Values estimated by a neural network (not simulated directly)

Calculations on a (001)-oriented surface of Sm<sub>2</sub>PtO<sub>4</sub> (samarium platinum oxide) (Cmce) with ML-r2SCAN+rVV10 (remark: 4f levels left out) yield an ionization energy of 5.19 eV. Calculations on P-3m1 La2O2Se(01-11) on C2/c Y2MoO6(100) with ML-r2SCAN+rVV10 (remark: this method failed a lab check) yield a work of separation of 0.98 J/m². Calculations on a (010)-oriented surface of SnSiO<sub>4</sub> (Cmmm) (from the bulk band edges) with ML-HSE06 hybrid DFT yield an ionization energy of 8.91 eV. Calculations on a (021)-oriented surface of Zr-Cr-Pd compound Zr<sub>3</sub>Cr<sub>2</sub>Pd<sub>6</sub> (Pmmn) with ML-DFT (PBEsol) yield a workfunction of 4.20 eV. With ML-r2SCAN+rVV10, we obtain for a ZrC (100) contact to 1L h-BN a W<sub>ad</sub> (unrelaxed) of 0.36 J/m². Calculations on crystalline Mo<sub>3</sub>Ti in contact with amorphous HfO<sub>2</sub> with ML-r2SCAN meta-GGA (remark: a learned potential made the glass) yield a W<sub>sep</sub> (unrelaxed) of 2.92 J/m². Calculations on an Al (111)/TiSi (110) stack with ML-r2SCAN+rVV10 (remark: this method failed a lab check) yield a work of separation of 2.17 J/m². Calculations on an Au (111)/LaScO<sub>3</sub> (010) stack with ML-r2SCAN+rVV10 with HSE06 band edges yield an electron injection barrier of 3.99 eV. With ML-r2SCAN meta-GGA, we obtain for Ge<sub>0.77</sub>Y<sub>0.23</sub>O<sub>1.325</sub>N<sub>0.374</sub> glass (remark: a learned potential made the glass) a predicted E<sub>g</sub> (with band tails) of 3.00 eV. Calculations on Cr<sub>6</sub>Fe<sub>3</sub>RuN<sub>3</sub> (chromium iron ruthenium nitride) (P-3m1) with ML-DFT (PBEsol) yield a predicted energy band gap of 0.00 eV. Calculations on a (10-17)-oriented surface of LiAlO<sub>2</sub> (lithium aluminum oxide) (R-3m) with ML-r2SCAN meta-GGA yield an ionization energy of 5.77 eV. Calculations on amorphous Al93Hf7 oxynitride with 8% N with ML-r2SCAN with HSE06's shift (remark: a learned potential made the glass; this method failed a lab check) yield a predicted Tauc gap of 5.34 eV. Calculations on Pb<sub>2</sub>ZnWO<sub>6</sub> (lead zinc tungsten oxide) (Pnma) with ML-r2SCAN+rVV10 yield a predicted energy band gap of 2.60 eV. Calculations on a (013)-oriented surface of ZnMnSnO<sub>4</sub> (zinc manganese tin oxide) (Pnma) with ML-r2SCAN+U yield an ionization energy of 5.17 eV. With ML-r2SCAN meta-GGA, we obtain for amorphous SiO2/HfO2 with an oxide layer of 75% Ta and 25% Zr (remark: a learned potential made the glass; this method failed a lab check; the HfO2 is largely crystalline) a ΔV<sub>th</sub> of -0.155 V. Calculations on a (010)-oriented surface of LaFrO<sub>4</sub> (Cm) with ML-r2SCAN meta-GGA yield a surface energy per unit area of 0.47 J/m². Calculations on P21/c Pd7Se2(10-1) on Pm-3m CsPbF3(100) with ML-r2SCAN+rVV10 with HSE06 band edges (remark: this method failed a lab check) yield an electron injection barrier of 2.08 eV. With ML-r2SCAN meta-GGA, we obtain for ScAuGe (P-62m) a modulus of rigidity (G) of 57 GPa. Calculations on Rh on Cu's site in CuAlSe2 (I-42d) with ML-r2SCAN with HSE06 band edges (remark: further charges may be stable) yield a transition level ε(+1/0) measured from the VBM of 0.57 eV. Calculations on C<sub>13</sub>H<sub>28</sub>N<sub>2</sub>O<sub>13</sub> (P1) with ML-HSE06 hybrid DFT yield a predicted energy band gap of 6.45 eV. With ML-r2SCAN+rVV10, we obtain for the (10-1) surface of MnRh3Sb4 (P21) a workfunction of 4.75 eV. With ML-r2SCAN meta-GGA, we obtain for TiNi on InAs(110) an interface energy E<sub>int</sub> of 0.18 J/m². With ML-r2SCAN+rVV10, we obtain for Pt (100)/Cu<sub>2</sub>ZnGeTe<sub>4</sub> (001) (remark: this method failed a lab check) a work of separation of 2.70 J/m². Calculations on SbGeTe3 (R-3) with ML-r2SCAN and r2SCAN+rVV10 yield a static dielectric constant ε<sub>0</sub> of 40.1.